Estimates, from a fitted model

Columns: ML-estimated energy gap [eV]; ML-estimated Debye θ [K]
CdIn6Te10 1.0, 160
K$_3$NaZr$_2$O$_6$ 5.1, 400
Zn$_{0.1}$Cd$_{0.9}$P$_2$ 2.0, 310
Se0.96S0.04 (P3221) 1.9, 150
Sr$_2$IrNb$_{0.92}$Sb$_{0.08}$O$_6$ 2.0, 380
NaInSe$_{0.29}$S$_{1.71}$ 2.8, 280
CoGeS 0.40, 520
CuSe$_3$SrY 2.1, 240
K$_{1.8}$Tl$_{0.2}$ZnSe$_2$ 2.6, 190
Sr$_3$Ti$_2$Te$_7$WS$_2$ 0.23, 180
CdSiAg2S4 2.7, 230
BiI0.7Br0.3 0.16, 100
Fe3.4Co0.6Te3Se 0.49, 200
PCS$_4$ 3.0, 200
BaSe$_{0.6}$Te$_{0.4}$ 3.2, 190
KHoO$_2$ 6.0, 400